# Surrogate-model predictions for real and hypothetical materials

Mg4TeS3 in Pmm2 by ML-GW (G0W0@HSE06) → estimated E_gap 3.91 eV
CdAg2CrF8 in P2/m by ML-DFT-HSE06 → estimated E_gap 0.11 eV
CuV2O6 in P31c by ML-DFT-HSE06 → estimated E_gap 3.16 eV
PtAuAs2 in I-42d by ML-HSE06+D3 → estimated E_gap 0.00 eV